Predictions of a model fitted to DFT (not first-principles results):

[ML-r2SCAN] Ca4MgAl3B16 in Pmm2: phonon-limited resistivity at 300 K = 12.6 μΩ cm
[ML-r2SCAN+rVV10 with HSE06 band edges] Re(0001) on Ga2O3(010) (β-gallia structure): electron barrier = 0.94 eV
[ML-HSE06] RuNb2O6 in P321, (02-21) surface, from the bulk band edges: ionization energy = 6.16 eV
[ML-r2SCAN+rVV10] Na2Ga2Te3 in R32: electron effective mass = 0.41 electron masses
[ML-r2SCAN+rVV10] a-Te70Ge25Ga5 (remark: a learned potential made the glass): formation energy = 0.02 eV/atom
[ML-r2SCAN] Zr2Pt8P in P-421m: bulk modulus = 228 GPa
[ML-r2SCAN+rVV10] Tl4Y2O5 in P31m, (10-10) surface: surface energy = 0.58 J/m²
[ML-r2SCAN] (001) monoclinic Ba2BiPd6 surface in C2/m: work function = 2.86 eV
[ML-r2SCAN] non-crystalline silicon aluminum tantalum oxynitride (Al/(Si+Al+Ta) = 0.41, Ta/(Si+Al+Ta) = 0.12, N/(N+O) = 0.14) (remark: a learned potential made the glass): formation energy = -2.68 eV/atom
[ML-r2SCAN+rVV10 with HSE06 band edges] ZnV2O6(001) contacted by Ta2B(101) (remark: this method failed a lab check): electron barrier = 0.54 eV
[ML-HSE06] orthorhombic PbS4Sr3 in Pmmm: estimated band gap = 2.75 eV
[ML-r2SCAN+rVV10 with HSE06 band edges] Sb2Te3(0001)/AlO2H(100) heterostructure: valence offset (film less substrate) = 3.12 eV